Estimated by a model fitted to DFT

compound & functional & remark & work of separation [J/m2] \\
\hline
Pm-3m YZn(110) on P-3m1 La2O3(01-11) & ML-r2SCAN+rVV10 & this method failed a lab check: work of separation & 1.22 \\
cubic K (110) with a cubic Pb (111) overlayer & ML-r2SCAN+rVV10 & - & 0.65 \\